Machine-learning estimates for possibly hypothetical materials (not calculations)

| Compound | Symmetry | Case | Method | Surface energy σ [J/m^2] |
|---|---|---|---|---|
| Sc16IrAl47(213) surface | I4/mmm, tetragonal | - | ML-r2SCAN | 1.5 |
| Y14GaBi(10-10) surface | P-6m2, hexagonal | - | ML-LDA | 1.1 |
| Ca3P2O8 | R-3m | (0001) surface | ML-r2SCAN | 0.8 |
| Mg30PbZnO32(001) surface | P4/mmm, tetragonal | - | ML-r2SCAN | 0.9 |